# Machine-learning estimates for materials that may not exist (not first-principles results)

At the ML-r²SCAN with HSE06 band edges level, a NiSb2 contact to H-terminated diamond(001) (remark: this method failed a lab check) shows a Schottky barrier height for holes of 0.32 eV.
According to ML-r2SCAN, RuSc2ZrO [P-6] has a plasmonic quality factor −ε_1/ε_2 at 633 nm of 0.02.